Estimates for ideal, clean interfaces

NiTe<sub>2</sub>(0001)/YPt<sub>3</sub>(111) interface by ML-estimated r2SCAN+rVV10 → work of separation 1.9 J/m²
P63/mmc Zr2InN(0001) on Pm-3m BaSnO3(100) by ML-estimated r2SCAN+rVV10 (remark: this method failed a lab check: work of separation) → work of separation 4.2 J/m²
SrPd<sub>2</sub>(100)/Ba<sub>2</sub>ZrS<sub>4</sub>(001) interface by ML-estimated r2SCAN+rVV10 (remark: this method failed a lab check: work of separation) → work of separation 1.2 J/m²
Ti<sub>3</sub>AlN(100)/TiH<sub>2</sub>(112) interface by ML-estimated r2SCAN+rVV10 → work of separation 2.5 J/m²
TaAs(103)/RhTe(10-11) interface by ML-estimated r2SCAN+rVV10 → work of separation 1.8 J/m²
hexagonal YSi<sub>2</sub>(10-10)/AgCu<sub>2</sub>PS<sub>4</sub>(010) interface by ML-estimated r2SCAN+rVV10 (remark: this method failed a lab check: work of separation) → work of separation 0.7 J/m²
Cu<sub>2</sub>SnTe<sub>3</sub>(101)/CaCd<sub>2</sub>As<sub>2</sub>(0001) interface by ML-estimated r2SCAN+rVV10 (remark: this method failed a lab check: work of separation) → work of separation 0.7 J/m²
P-3m1 MgCl2(0001) on P4/nmm SrHBr(001) by ML-estimated r2SCAN+rVV10 → work of separation 0.2 J/m²
Ru(10-11)/rhombohedral MoS<sub>2</sub>(0001) interface by ML-estimated r2SCAN+rVV10 (remark: this method failed a lab check: work of separation) → work of separation 1.7 J/m²
Sr<sub>2</sub>Si(001)/CaWO<sub>4</sub>(001) interface by ML-estimated r2SCAN+rVV10 → work of separation 0.7 J/m²
LaMg(110)/ThRh<sub>3</sub>(110) interface by ML-estimated r2SCAN+rVV10 → work of separation 4.1 J/m²
HfTe<sub>2</sub>(0001)/BAs(110) interface by ML-estimated r2SCAN+rVV10 (remark: this method failed a lab check: work of separation) → work of separation 0.3 J/m²
GdScO<sub>3</sub>(110)/YScO<sub>3</sub>(110) interface by ML-estimated r2SCAN+rVV10 → work of separation 4 J/m²
TbTe(100)/Ir<sub>3</sub>Si(001) interface by ML-estimated r2SCAN+rVV10 → work of separation 2.9 J/m²
ScB<sub>2</sub>(10-11)/Co<sub>2</sub>Si(001) interface by ML-estimated r2SCAN+rVV10 → work of separation 3.6 J/m²
ZrGe<sub>2</sub>(001)/Hf<sub>5</sub>Ge<sub>3</sub>(10-10) interface by ML-estimated r2SCAN+rVV10 → work of separation 3.3 J/m²